At the ML-r2SCAN+D3 level, a-As0.22Sb0.08Te0.13Se0.57 (remark: a learned potential made the glass) shows an energy of formation of 0.0 eV per atom. According to ML-r2SCAN+rVV10, FrPaCl6 in R-3m, rhombohedral has a CBM effective mass of 23 m₀. According to ML-r2SCAN meta-GGA, a (0001)-oriented Ga3N4 surface in P-6m2, hexagonal has an E_surf of 0.3 J m⁻². According to ML-r2SCAN meta-GGA, a dilute Hf solute in Al in Fm-3m has a heat of solution with respect to the pure elemental solute of -1.1 eV. According to ML-r2SCAN+rVV10, a-P0.05Te0.6Se0.35 (remark: a learned potential made the glass) has a formation energy E_f of 0.1 eV per atom. According to ML-r2SCAN meta-GGA, NiCuAl in P4mm, tetragonal has an estimated bandgap of 0.0 eV. According to ML-r2SCAN+rVV10, a (100)-oriented CsSrAsS3 surface in P21/c, monoclinic has an ionization energy of 4.2 eV. At the ML-r2SCAN meta-GGA level, a neutral barium vacancy defect in BaRuSi3 in I4mm, tetragonal (Ba-rich conditions) shows an E_form of 3.6 eV. According to ML-r2SCAN+rVV10, a-La0.62W0.29Al0.09O1.935 (remark: a learned potential made the glass) has a Young's modulus of 68 GPa. At the ML-HSE06 + SOC level, the Ge–Si0.125Ge0.875 heterointerface, (110) orientation, at the in-plane lattice constant of ZnTe (remark: this method failed a lab check) shows a band offset VBM(Ge) − VBM(Si0.125Ge0.875) of 0.0 eV. According to ML-HSE06 hybrid DFT, the (001) surface of HfO2 in Pbca (from the bulk band edges) has an ionization energy of 9.0 eV. At the ML-RPBE level, a (0001)-oriented Fe5Al2 surface in R-3m, rhombohedral shows a CO adsorption energy (RPBE) of -1.3 eV. According to an ML model of a dielectric-dependent hybrid + SOC, KTaO3/PbHf0.75Ti0.25O3 on SrSnO3(001) (remark: this method failed a lab check) has a band offset VBM(KTaO3) − VBM(PbHf0.75Ti0.25O3) of -0.9 eV. According to ML-r2SCAN meta-GGA, C6H8N4 in P21/c, monoclinic has a CBM effective mass of 3 m₀. According to ML-r2SCAN meta-GGA, a-Si0.65Nb0.29Zr0.06O2.145 (remark: a learned potential made the glass) has a total dielectric constant (electronic + ionic) of 7.0. At the ML-r2SCAN, quasi-harmonic to first order level, LaYCrO6 in P-1 shows an αV/3 at room temperature (r2SCAN) of 9 10⁻⁶/K. At the ML-r2SCAN+U level, PtFe2MoO6 in Pn-3, cubic shows an enthalpy of formation of -1.4 eV per atom. According to ML-r2SCAN meta-GGA, Y3Al3Cr7FeGe3 in C2/m, monoclinic has an estimated bandgap of 0.0 eV. According to an ML model of a dielectric-dependent hybrid + SOC, BaZrO3/YInO3 on SrTiO3(001) (remark: this method failed a lab check) has a band offset VBM(BaZrO3) − VBM(YInO3) of -0.5 eV. According to ML-r2SCAN+rVV10, the Ni(001)/BaO(001) interface (remark: this method failed a lab check) has a work of separation (WoS) of 1.2 J m⁻². At the ML-r2SCAN+rVV10 level, a film of Al(111) on Ba2ZrO4(001) (remark: this method failed a lab check) shows a work of interfacial separation of 0.9 J m⁻². According to ML-r2SCAN with HSE06 band edges, a film of La5Si3 on N-terminated diamond(001) (remark: this method failed a lab check) has a Schottky barrier height for electrons of 3.5 eV. At the ML-r2SCAN+rVV10 level, Si2H10Cl10N2Np2 in C2/c shows a CBM effective mass of 27 m₀. According to ML-DD-RSH-CAM, a nickel vacancy defect in Al4Cd8Cu3NiS16 in I-42m, tetragonal (remark: further charges may be stable) has an acceptor ionization energy (−1/0) of 1.6 eV.